Estimates, from a fitted model

# ML-estimated bulk modulus [GPa]; ML-estimated melting point [K]
Li5Ti2F13: 42.0 830
Cs3P: 13.6 752
K2PAuO5: 33.9 1020
TmP12Ru4: 181 1720
NaBi(CO3)2: 49.0 970
SN2: 8.9 283
Al0.54Fe0.46O2Ag: 159 1589
NaCdF4: 47.2 784
Al2.01SiO3.6F2.4H0.43: 128 1375
Y3ONSe2: 85 1992
NdNi10Pd2: 163 1609
Nb5Se8: 80 1597
I4/mcm BaCeN2: 91 1813
BaEr2Sm2O7: 134 2425
Mg0.9652Co0.0097Al0.102Si0.922O2.974 (Pnma, no. 62): 183 1729
P21/c Zr5P7: 127 2065
Ta2CuRuSn2: 152 1618
Cu4Bi2S2ClO5: 63 1024
Mn2N: 144 1545
Sn0.98Pb0.02: 49.6 480
Bi3OBr: 44.2 726
LiGe6Mg6: 52 1034
P4/nmm RbCaSb: 21.6 1296
Sc3Na6V3Si2Se19: 30.0 1036
Y2InC: 82 1756
Sb2Sn: 43.7 711
VSr2: 18.2 1019
SeB4: 123 2019
TiAlHfC (P63/mmc, no. 194): 148 2333
EuNbSi3: 108 1788
Si4CaO9: 137 1650
Ca0.94Eu0.06Co0.898Ni0.972As2 (I4/mmm, no. 139): 65 1306